Estimates, from a fitted model

Columns: ML-estimated band-gap energy [eV]; ML-estimated Young's modulus [GPa]; ML-estimated formation energy [eV/atom]; ML-estimated bulk modulus [GPa]
Cs2HgS0.4Se1.6H4O2: 2.32 20 -0.93 17.1
S5Y2Zr: 1.70 110 -2.16 86
YbAl2.1Fe0.9C3: 0.62 220 -0.39 149
MnH2NO5: 3.09 37 -0.96 28.9
GaSb0.9As0.1: 0.65 80 -0.23 58
ZnS0.95Se0.05 (R-3m, no. 166): 3.31 90 -1.02 73
CuGa0.96In0.04Se2: 1.63 76 -0.58 66
Na2MgSnSe4: 2.30 34 -1.04 27.2